crystal	space group	system	theory	valence band maximum below the vacuum level [eV]
tetragonal AgIn₃P₂S₂	P4̄m2	(112) slab, from the bulk band edges	ML-DFT (r2SCAN)	5.45
orthorhombic Ga₂O₈SnW	Cmmm	(130) slab, from the bulk band edges	ML-DFT (r2SCAN)	7.85
monoclinic F₄N₂NiO₂	P2₁/c	(010) slab, from the bulk band edges	ML-r²SCAN+rVV10	7.20
monoclinic CoO₈P₂Sb	P2₁/m	(010) slab, from the bulk band edges	ML-r²SCAN+U	7.48